{"compound": "crystalline AuRu on amorphous HfO2 with 2 O/nm² between them", "method": "ML-r2SCAN", "remark": "a learned potential made the glass", "unrelaxed W_sep [J/m2]": 1.74}
{"compound": "Hf2AlZnCoPt3", "space_group": "P4/nbm", "method": "ML-r2SCAN", "formation enthalpy [eV per atom]": -0.86}
{"compound": "Zn(0001)/monolayer PdSe2 junction", "method": "ML-r2SCAN+rVV10", "unrelaxed work of adhesion [J/m2]": 0.54}
{"compound": "a-TaTiSiOx (Ta:Ti:Si = 79:18:3)", "method": "ML-r2SCAN+rVV10", "remark": "a learned potential made the glass", "density [g cm⁻³]": 6.85}
{"compound": "ZnNiGe2O6", "space_group": "R3", "system": "(0001) surface", "method": "ML-r2SCAN", "specific surface energy [J/m2]": 0.86}
{"compound": "Mg3BeTe4", "space_group": "No. 215", "system": "(100) facet", "method": "an ML model of the study of adsorption in HSE06+D4 (starting from r2SCAN's structures)", "CO adsorption energy (HSE06+D4) [eV]": -0.53}
{"compound": "amorphous Ge28Ga10Te50Se12", "method": "ML-r2SCAN+D3", "remark": "a learned potential made the glass", "energy of formation per atom [eV per atom]": -0.07}
{"compound": "Hf3ThSi2Ge6O24", "space_group": "No. 8", "method": "ML-HSE06, on the structure from r2SCAN", "ion-clamped dielectric constant from the HSE06 hybrid functional": 3.50}
{"compound": "InGeSe", "space_group": "R-3m", "system": "(0001) surface", "method": "ML-r2SCAN+D4", "specific surface energy [J/m2]": 0.08}
{"compound": "amorphous Si85La15 oxynitride with 22% N", "method": "ML-r2SCAN", "remark": "a learned potential made the glass", "energy of formation per atom [eV per atom]": -2.56}
{"compound": "PbGeO4", "space_group": "No. 88", "method": "ML-r2SCAN", "formation enthalpy [eV per atom]": -1.34}
{"compound": "Mg6Ni", "space_group": "No. 2", "system": "(111) facet", "method": "ML-r2SCAN", "work function φ [eV]": 3.70}